Output of a DFT surrogate for real and hypothetical materials (not calculations).

- TiAlN2(001) [rock salt (100)] contact to Sr4As2O(001): ML-r2SCAN+rVV10 with HSE06 band edges (remark: this method failed a lab check) n-SBH -0.11 eV
- orthorhombic SnGeSe2 in Pmc21, No. 26: ML-DFT (r2SCAN) ε_elec from r2SCAN 14.2
- cubic Ru3Zn in Pm-3m, No. 221: ML-r2SCAN, quasi-harmonic to first order α_V/3 at room temperature (r2SCAN) 9.7 10⁻⁶/K
- tetragonal MoO2(100) contact to BaS(100): ML-r2SCAN+rVV10 with HSE06 band edges (remark: this method failed a lab check) n-SBH 2.58 eV